Rough figures, taken from calculations and perturbed at random

crystal & symmetry & case & method & remark & result \\
\hline
alpha-SnO & P4/nmm & F on O's site next to interstitial H & approximate DFT-HSE06 & - & binding energy Eb (energy released on pairing) for EF = Ev + Eg/2 -0.36 eV \\
A-lanthanum sesquioxide & - & Al_La–Hf_La & approximate DFT-HSE06 & the host may rearrange around Al_La–Hf_La(+2) & binding energy Eb (energy released on pairing) for (Al_La-Hf_La)^2+ from Al_La^+ + Hf_La^+ 0.29 eV \\